Task: estimate the ML-r2SCAN+rVV10 result for Sr₂Zn₃(PO₄)₂(TeO₃)₂ (Pmn2₁).
Answer: enthalpy of formation -2.22 eV atom⁻¹

Q: What does ML-DFT-r2SCAN give for Mn2PtS9 (P21)?
A: The enthalpy of formation is -0.42 eV atom⁻¹.

Q: What does ML-DFT-r2SCAN give for Ba₂MgPd₂ (C2/m)?
A: The enthalpy of formation is -0.50 eV atom⁻¹.

Task: estimate the ML-DFT-r2SCAN result for FrCsYbBF₈ (P4/mmm).
Answer: enthalpy of formation -3.48 eV atom⁻¹

Q: What does ML-r2SCAN+rVV10 give for C₇H₁₂IrNO (P-1)?
A: The enthalpy of formation is -0.15 eV atom⁻¹.

Q: What does ML-DFT-r2SCAN give for ScMgZr (I4/mmm)?
A: The enthalpy of formation is 0.00 eV atom⁻¹.

Task: estimate the ML-DFT-r2SCAN result for Y2Mn2O7 (P21).
Answer: enthalpy of formation -2.89 eV atom⁻¹

Q: What does ML-DFT-r2SCAN give for HfTiPd (P4/mmm)?
A: The enthalpy of formation is -0.46 eV atom⁻¹.

Task: estimate the ML-DFT-r2SCAN result for MnAu₄In₃ (P4/mmm).
Answer: enthalpy of formation -0.19 eV atom⁻¹

Task: estimate the ML-DFT-r2SCAN result for In₂SiO₃ (Cmc2₁).
Answer: enthalpy of formation -1.94 eV atom⁻¹

Q: What does ML-DFT-r2SCAN give for YV₄Ni₈ (I4/mmm)?
A: The enthalpy of formation is -0.20 eV atom⁻¹.

Task: estimate the ML-DFT-r2SCAN result for Ba₂SnSbO₆ (R-3).
Answer: enthalpy of formation -2.29 eV atom⁻¹